Estimates, from a fitted model

For each compound: ML-estimated bulk modulus [GPa]; ML-estimated Debye temperature θ_D [K]; ML-estimated total thermal conductivity [W/m·K]; ML-estimated energy of formation [eV/atom]
Ca$_{0.415}$Ba$_{0.415}$Mg$_{1.72}$Se$_{2}$ = 45.8, 260, 1.71, -1.61
Ni$_{3.04}$Al$_{0.88}$Ta$_{0.068}$V$_{0.012}$ = 183, 460, 20.7, -0.40
YHS$_{2}$ = 40.4, 280, 3.54, -1.56
Cs$_{3}$PtH$_{5}$ = 14.6, 150, 1.35, -0.41
monoclinic MgS$_{3}$O$_{10}$ (No. 14) = 29.6, 400, 2.37, -1.72
Zr3Sb4S12 = 32.1, 230, 1.46, -1.00
Hf$_{3}$Sb = 118, 180, 6.7, -0.52
cubic NPt$_{12}$ (No. 225) = 283, 230, 33.7, 0.11
Ca$_{6}$MoO$_{8}$ = 116, 570, 5.0, -3.06
Zn$_{0.94}$Mn$_{0.06}$Se = 64, 260, 6.6, -0.85
K$_{6}$Sr$_{5}$Bi$_{2}$C$_{6}$O$_{23}$ = 48.7, 320, 0.92, -2.17
PSiS = 21.7, 280, 7.9, -0.54
MnPdO$_{2}$ = 153, 390, 36.9, -1.43
Cs3Li2H5 = 11.3, 200, 1.48, -0.35
Zn$_{0.94}$Fe$_{0.06}$Se = 63, 270, 6.1, -0.83
Mg$_{0.72}$Fe$_{2.28}$Se$_{4}$ = 48.4, 230, 2.67, -0.54